| Compound | Space group | Theory | Remark | Highest zone-center phonon frequency [cm⁻¹] |
|---|---|---|---|---|
| Ti3SnTe6Se2 | P-1 | ML-r2SCAN+rVV10 | without LO-TO splitting | 272 |